Neither calculated nor measured, every value below is a machine-learned model's estimate of what the named method would find. Some random noise has been added.

Estimated r2SCAN | Se at a site normally held by Si at the junction of Pd (fcc) and Si(001) (remark: an idealized interface) | segregation energy per dopant atom | -2.0 eV
For the bulk-to-interface transfer energy (dopant energy at the best interface site minus that in the semiconductor) for In at a site normally held by Si at the interface of NiGe (MnP type) on SiGe(001) (remark: an idealized interface), the estimated r2SCAN value is -0.68 eV.
Modelling a pair of adjacent defects in rutile GeO2 comprising one Si atom in place of a host O atom and Fe substituting for Ge with estimated HSE06, one finds that the neutral complex binding energy is 1.4 eV.
With estimated HSE06, the binding energy (drop in energy from two distant neutral defects to one neutral pair) for substitutional La on the In site next to Br on the O sublattice in crystalline InGaZnO4, with Ga and Zn ordered in rows is about 0.51 eV.
For bixbyite-type Y2O3(110) covered first with 5.1e14 S atoms per square centimetre and then with Cr(110) (remark: not checked against measurements), the relaxed interfacial work of separation at the estimated r2SCAN level of theory is 0.35 J/m2.
For reference, the estimated r2SCAN segregation energy (negative when the best interface site is more stable than a site inside the semiconductor) for one Mg atom in place of a host Si atom at the junction of TiAl2 and Si(111) (remark: an idealized interface) is -4.0 eV.
Entry for As occupying one Ge site where YPt3 meets Ge(111) (remark: an idealized interface): estimated r2SCAN dopant segregation energy = about -1.0 eV.
Using estimated r2SCAN, we find that the segregation energy (energy change on moving the dopant from inside the semiconductor to its most stable interface site) for the Zn-on-Si substitution at the boundary between SiGe(001) and a film of Mg (hcp) (remark: an idealized interface) is about -2.0 eV.
